Machine-learning estimates, not calculations

Formula, System, Theory, Pair binding energy (positive if bound) for Zr_Hf× + vanadiumᵢ• -> (Zr_Hf–vanadiumᵢ)• [eV]
monoclinic HfO₂, defect pair of the vanadium interstitial and Zr substituting for Hf, ML-HSE06 hybrid DFT, 0.1